| crystal | space group | case | theory | remark | result |
|---|---|---|---|---|---|
| orthorhombic La3U2Te | Immm | - | ML-PBEsol | - | phonon-limited resistivity at 300 K 105 μΩ cm |
| monoclinic In2GaAlAs4 | Pc | arsenic on the gallium site | ML-HSE06 | further charges may be stable | transition level above valence band (+1/0) 0.75 eV |